Surrogate-model predictions

surrogate r2SCAN+rVV10 gives Pnma Co2Si(101) on Pm-3m MgPd(110) a separation work of 2.99 J/m². surrogate r2SCAN+rVV10 gives P6/mmm TiB2(10-12) on Imma Zn2SnO4(010) [spinel (110)] (remark: this method failed a lab check: work of separation) a separation work of 3.94 J/m². surrogate r2SCAN+rVV10 gives a rhombohedral RbLuSe2(0001)/rhombohedral bismuth selenide (0001) stack a separation work of 0.32 J/m². surrogate r2SCAN+rVV10 predicts that an α-Ti3AlC2(0001)/cubic ruthenium ditelluride (111) stack (remark: this method failed a lab check: work of separation) has a separation work of 3.24 J/m². surrogate r2SCAN+rVV10 gives R-3m PtTe(0001) on Fd-3m ScNi2(100) a separation work of 2.18 J/m². surrogate r2SCAN+rVV10 gives a marcasite-type nickel diantimonide (110)/cubic Pd3Sn(110) stack a separation work of 2.65 J/m². surrogate r2SCAN+rVV10 predicts that a monoclinic Pt6Si5(001)/orthorhombic SrSn(001) stack has a separation work of 2.04 J/m². surrogate r2SCAN+rVV10 predicts that an orthorhombic platinum monogermanide (101)/tetragonal tantalum dioxide (100) stack has a separation work of 0.94 J/m². surrogate r2SCAN+rVV10 gives a hexagonal close-packed lutetium(10-11)/trigonal magnesium chloride (0001) stack (remark: this method failed a lab check: work of separation) a separation work of 0.38 J/m². surrogate r2SCAN+rVV10 gives a tetragonal molybdenum disilicide (001)/rhombohedral lithium niobate (11-20) stack (remark: this method failed a lab check: work of separation) a separation work of 1.68 J/m². surrogate r2SCAN+rVV10 gives a cubic boron arsenide (110)/C-type lutetium pyrosilicate (010) stack a separation work of 0.44 J/m². surrogate r2SCAN+rVV10 predicts that an orthorhombic YGe(111)/tetragonal Pd4Se(110) stack has a separation work of 3.37 J/m².